compound; functional; film–substrate separation [Å]
wolframite-structured MgWO4(−111) covered by Mg(0001); ML-r2SCAN+rVV10; 1.3
niobium monoxide-structured NbO(110) covered by Sb(0001); ML-r2SCAN+rVV10; 1.9
Mo-ended A15-structured Mo3Si(001) covered by Bi(0001); ML-r2SCAN+rVV10; 1.9
Pd(001) on PtSi(011) (MnP structure); ML-r2SCAN+rVV10; 1.5
Al2O3(01−12) (corundum type) covered by Pd(001); ML-r2SCAN+rVV10; 2.0
scheelite-structured LiYF4(101) covered by TiN(001); ML-r2SCAN+rVV10; 2.0
SrO-ended cubic perovskite-structured SrTiO3(001) covered by Sc(0001); ML-r2SCAN+rVV10; 2.2
rutile-structured SnO2(110) covered by Au(001); ML-r2SCAN+rVV10; 1.8
GeO2(101) (rutile type) covered by CuAu(101); ML-r2SCAN+rVV10; 1.9
Ti-ended 211 MAX-structured Ti2SC(0001) covered by Cu3Au(111); ML-r2SCAN+rVV10; 2.3
rock salt-structured TiC(110) covered by Ga(010); ML-r2SCAN+rVV10; 1.6
NiAl(110) on Al2O3(100) (β-gallia structure); ML-r2SCAN+rVV10; 2.6